ML estimates for known or invented materials (not first-principles results):

With ML-r2SCAN+rVV10, without spin-orbit coupling, over all directions, we obtain for Br22Cs7Ge3Tl9 (P21/c, no. 14) an electron band mass of 0.6 m_e.

With ML-r2SCAN+U, we obtain for MnO12Sn3Sr4 (Im-3m, no. 229) an electron band mass of 3 m_e.

With ML-r2SCAN+rVV10, we obtain for Rb13Ag2P5 (P63/mmc) an electron band mass of 0.3 m_e.

With ML-DFT (r2SCAN), we obtain for F4O8SbTaV2 (P-3m1, no. 164) an electron band mass of 1.7 m_e.

Calculations on BiBr6Cl4Cr2In (Imm2, no. 44) with ML-r2SCAN+U yield an electron band mass of 2.3 m_e.

Calculations on BeCl3Li (Cmc21, no. 36) with ML-r2SCAN+rVV10 yield an electron band mass of 0.6 m_e.

Calculations on MnMgF6 (R-3) with ML-r2SCAN+U yield an electron band mass of 8 m_e.

With ML-DFT (r2SCAN), we obtain for Mg3O5Ti (C2, no. 5) an electron band mass of 4 m_e.

Calculations on CaBr2 (Pnnm) with ML-r2SCAN+rVV10 yield an electron band mass of 0.9 m_e.

Calculations on BiNaSTe (R3m, no. 160) with ML-r2SCAN+rVV10 yield an electron band mass of 0.24 m_e.

Calculations on C14H18ClBiO3 (P42/nnm, no. 134) with ML-r2SCAN+rVV10 yield an electron band mass of 4 m_e.

With ML-DFT (r2SCAN), we obtain for KO2Tl (R-3m, no. 166) an electron band mass of 0.3 m_e.

With ML-r2SCAN+rVV10, we obtain for Ca2PSbZn (Cmc21, no. 36) an electron band mass of 0.4 m_e.

Calculations on O12Tm4Zr3 (Fm-3c, no. 226) with ML-r2SCAN+rVV10 yield an electron band mass of 1.0 m_e.

With ML-r2SCAN+rVV10, we obtain for zircon thorium germanate an electron band mass of 0.5 m_e.

Calculations on CsMn2O18P6 (P-1, no. 2) with ML-r2SCAN+U yield an electron band mass of 8 m_e.

With ML-r2SCAN+rVV10, we obtain for AlCdCrSe4 (Cmcm, no. 63) an electron band mass of 1.2 m_e.

Calculations on La3S12Sc2Y3 (P213, no. 198) with ML-DFT (r2SCAN) yield an electron band mass of 3 m_e.

Calculations on Br3InKSc (P1, no. 1) with ML-r2SCAN+rVV10 yield an electron band mass of 1.8 m_e.

With ML-r2SCAN+rVV10, we obtain for CH8BS (Pnma, no. 62) an electron band mass of 1.2 m_e.

Calculations on YVO4 (yttrium orthovanadate) (C2/c, no. 15) with ML-DFT (r2SCAN) yield an electron band mass of 3 m_e.

With ML-HSE06 with spin-orbit coupling where it matters, over all directions, we obtain for KAlSi (P63/mmc) an electron band mass of 0.4 m_e.

With ML-r2SCAN+rVV10, we obtain for AgCl4Na3 (Cmmm, no. 65) an electron band mass of 0.4 m_e.

Calculations on Rb4Ra3Ta2Pb15S29 (Pca21) with ML-r2SCAN+rVV10 yield an electron band mass of 0.8 m_e.

Calculations on GePb4S4Te (R3m, no. 160) with ML-r2SCAN+rVV10 yield an electron band mass of 0.20 m_e.

With ML-DFT (r2SCAN), we obtain for Ga19P4Sb15 (R3, no. 146) an electron band mass of 0.08 m_e.

Calculations on Er2O7Ta2 (P-1, no. 2) with ML-r2SCAN+U yield an electron band mass of 3 m_e.

With ML-r2SCAN+rVV10, we obtain for LiB4H20C4N14 (P-1, no. 2) an electron band mass of 10 m_e.

With ML-DFT (r2SCAN), we obtain for ZnAs2 (zinc diarsenide) (C2/c, no. 15) an electron band mass of 0.17 m_e.

Calculations on BaF6NaRh (P63/m, no. 176) with ML-DFT (r2SCAN) yield an electron band mass of 11 m_e.

With ML-r2SCAN+U, we obtain for CoNa2O7V2 (P-421m, no. 113) an electron band mass of 16 m_e.

Calculations on K2NaAlH6 (R-3m) with ML-DFT (r2SCAN) yield an electron band mass of 0.4 m_e.